Surrogate-model predictions

Q: What does ML-r²SCAN+rVV10 give for the LaH2(110)/NbGe2(10-10) interface?
A: The interface separation energy is 2.05 J m⁻².

Task: estimate the ML-r²SCAN+rVV10 result for the Ni2B(211)/Ni3Sn4(100) interface.
Answer: interface separation energy 3.13 J m⁻²